crystal  symmetry  theory  formation energy per atom [eV per atom]
Pd6AuSn  Cm  ML-DFT (r2SCAN)  -0.27
La₄S₂N  I4/mmm  ML-r²SCAN+rVV10  -1.80
CaYFe₃Si₃  P2₁/m  ML-DFT (r2SCAN)  -0.46
Ti₈GaP₃Ir₂  P4/nmm  ML-DFT (r2SCAN)  -1.00
K₆MnCoSe₃S₂  P1  ML-DFT (r2SCAN)  -1.18
NbNiO2  Pc  ML-r²SCAN+U  -1.90
NdCuMnTe₃  Cmcm  ML-DFT (r2SCAN)  -0.90
Cu₃SnMo₂Se₉  P2₁/m  ML-r²SCAN+rVV10  -0.41
TiZr₂C  F4̄3m  ML-DFT (r2SCAN)  -0.41
SrBa2AsN  P4/mmm  ML-DFT (r2SCAN)  -0.99
Sc2AlCo7Ni20Pd7  R3m  ML-DFT (r2SCAN)  -0.12
ordered Na₂AuSb₀.₅As₀.₅  Amm2  ML-DFT (r2SCAN)  -0.54